Compound; Symmetry; Case; Method; Remark; Result
YZnInS3 (yttrium zinc indium sulfide); No. 63; (010) facet; ML-r2SCAN+rVV10; -; γ_surf 0.2 J m-2
Ga0.125In0.875As–Ge heterointerface, (001) orientation, at the in-plane lattice constant of In0.75Ga0.25As; -; -; ML-HSE06+SOC; this method failed a lab check; Ec(Ge) - Ec(In0.875Ga0.125As) 0.2 eV
Zr12Ta2NbRu15 intermetallic; No. 160; (11-20) facet; ML-r²SCAN; -; γ_surf 2.2 J m-2
GdSiTe3Se; No. 164; -; ML-r²SCAN; -; enthalpy of formation -0.8 eV/atom
SrGd2Se4 (strontium gadolinium selenide); No. 122; vacancy-mediated Sr self-diffusion, ion charge: 1, path: the easiest; ML-HSE06 on a learned potential's paths; -; migration barrier 1.3 eV
InScSb2; I-42d; Sc and In on each other's sites, charge: 0; ML-r2SCAN+rVV10; -; close anti-site pair energy 1.1 eV
Mg on AlGaN2(0001); -; -; ML-r²SCAN; -; interfacial energy -0.1 J m-2
ML GaTe on a Cr(110) electrode; -; -; ML-r2SCAN+rVV10 with HSE06 band edges; this method failed a lab check; n-type Schottky barrier height 0.6 eV
Sn3SiO8; No. 154; -; ML-r2SCAN, without spin-orbit coupling, over all directions; -; me* 0.5 m_0
K2Cs2CBr3N; No. 39; (111) facet; ML-r²SCAN; -; γ_surf 0.2 J m-2
Sr3Ga2O6; P-1; -; ML-r²SCAN; -; me* 0.4 m_0
Y3CSb2; No. 71; -; ML-r2SCAN+rVV10; -; predicted Eg 0.0 eV
Ba3Al3As5 (barium aluminum arsenide); No. 167; Co_Al defect; ML-r2SCAN+rVV10 with HSE06 band edges; further charges may be stable; charge-state transition level (0/1-) referenced to the VBM 0.5 eV
HfZr3Pd2; P4mm; Pd and Hf on each other's sites, charge: 0; ML-r²SCAN; -; close anti-site pair energy 1.6 eV
InSe (indium(II) selenide); No. 160; N_Se defect; ML-HSE; further charges may be stable; charge-state transition level (0/1-) referenced to the VBM 0.3 eV
R-3m NaErS2(10-14) on P-3m1 CaZn2P2(10-11); -; -; ML-r2SCAN+rVV10 with HSE06 band edges; 4f levels left out; Ev(NaErS2) - Ev(CaZn2P2) -1.9 eV
Sn6GaCa7KTe7O42; No. 1; -; ML-HSE; -; ε∞ 3.3
ML SnSe2 on a Ru(0001) electrode; -; -; ML-r2SCAN+rVV10; -; unrelaxed work of separation W_sep 5.2 J m-2
CuTaS3 (copper tantalum sulfide); No. 2; -; ML-r²SCAN; -; r2SCAN-calculated ε_inf 12
ML Bi2Se3 on a Pb(100) electrode; -; -; ML-r2SCAN+rVV10 with HSE06 band edges; this method failed a lab check; n-type Schottky barrier height -0.8 eV
MgCa2RaSi2O8; No. 147; -; ML-r²SCAN; -; enthalpy of formation -3.3 eV/atom
orthorhombic YGe(001) grown on cubic Ca(110); -; -; ML-r2SCAN+rVV10; this method failed a lab check; ideal work of separation (W_sep) 1.4 J m-2
orthorhombic Ag2GeO3(001) with an orthorhombic Pd2B(101) overlayer; -; -; ML-r2SCAN+rVV10 with HSE06 band edges; this method failed a lab check; n-type Schottky barrier height 0.2 eV
RaSnO3 (radium tin oxide); No. 57; (120) facet; ML-r²SCAN; -; valence band maximum below the vacuum level 5.0 eV
a-Ge10Si10Se80; -; -; an ML model of a learned potential; -; ρ_mass 3.7 g/cc
LaOBr (lanthanum oxide bromide); No. 59; O_Br defect; ML-r2SCAN+rVV10 with HSE06 band edges; further charges may be stable; charge-state transition level (1+/0) referenced to the VBM 1.4 eV
Sr3Pt2Al9 intermetallic; No. 71; -; ML-r²SCAN; -; plasma frequency ωp 3.5 eV
Ho5ZrGe3Se3; Cm; -; ML-HSE; 4f levels left out; predicted Eg 0.0 eV
BaMgVF6 (barium magnesium vanadium fluoride); No. 163; -; ML-r2SCAN+U; without LO-TO splitting; highest-frequency Γ mode without LO–TO splitting 511 cm⁻¹
CaY3SiN5; P21; -; ML-r²SCAN; -; shear modulus G 91 GPa
LiBC4N4 (LiTCB); No. 215; -; ML-r2SCAN+rVV10; -; enthalpy of formation -0.1 eV/atom
Cs4ZnP2 (cesium zinc phosphide); No. 166; -; ML-r2SCAN+rVV10; -; r2SCAN-BTE orientationally averaged lattice thermal conductivity at 300 K in the isotopically pure limit 0.7 W/m-K